RhV2Zr [P4mm, tetragonal]
functional: ML-r2SCAN
CIE L*: 81.7